Surrogate-model predictions

{"compound": "Al(111)–ZrN(001) (rock salt type) interface", "method": "surrogate r2SCAN+rVV10", "remark": "this method has passed no lab check, and failed one on pairs that react", "work of separation [J/m2]": 1.82}
{"compound": "Cu(111)/ε-GaSe(0001) junction", "method": "surrogate r2SCAN+rVV10", "remark": "this method failed a lab check: work of separation", "work of separation [J/m2]": 0.61}
{"compound": "Hf5Ge3(10-11)/Pt2Si(100) junction", "method": "surrogate r2SCAN+rVV10", "work of separation [J/m2]": 3.66}
{"compound": "Sr(0001)/MoN(10-11) junction", "method": "surrogate r2SCAN+rVV10", "work of separation [J/m2]": 2.31}
{"compound": "HoRh(111)/Sr4P2O(101) junction", "method": "surrogate r2SCAN+rVV10", "remark": "this method failed a lab check: work of separation", "work of separation [J/m2]": 1.83}
{"compound": "Au(110)/NbGa3(101) junction", "method": "surrogate r2SCAN+rVV10", "work of separation [J/m2]": 2.73}
{"compound": "Im-3m Ta(110) on R-3m Bi2Te2S(0001)", "method": "surrogate r2SCAN+rVV10", "remark": "this method failed a lab check: work of separation", "work of separation [J/m2]": 2.22}
{"compound": "BaNbO3(110)/HoHg(110) junction", "method": "surrogate r2SCAN+rVV10", "work of separation [J/m2]": 1.89}
{"compound": "BaS(100)/Ca4Bi2O(001) junction", "method": "surrogate r2SCAN+rVV10", "work of separation [J/m2]": 1.02}
{"compound": "Pnma BaSi2O5(100) on Fm-3m SnTe(111)", "method": "surrogate r2SCAN+rVV10", "work of separation [J/m2]": 0.66}
{"compound": "Os(0001)/InBi(001) junction", "method": "surrogate r2SCAN+rVV10", "work of separation [J/m2]": 2.19}
{"compound": "P63/mmc Hf2S(0001) on I41/amd ZrSiO4(100)", "method": "surrogate r2SCAN+rVV10", "remark": "this method failed a lab check: work of separation", "work of separation [J/m2]": 2.12}
{"compound": "Co2Al9(101)/Mo3Si(111) junction", "method": "surrogate r2SCAN+rVV10", "work of separation [J/m2]": 4.32}
{"compound": "Cs2PtC2(10-10)/AgAlS2(103) junction", "method": "surrogate r2SCAN+rVV10", "work of separation [J/m2]": 0.65}
{"compound": "LiNbO2(0001)/CaCO3(0001) junction", "method": "surrogate r2SCAN+rVV10", "work of separation [J/m2]": 0.76}
{"compound": "Hf5Te4(110)/ScPdSb(110) junction", "method": "surrogate r2SCAN+rVV10", "remark": "this method failed a lab check: work of separation", "work of separation [J/m2]": 1.26}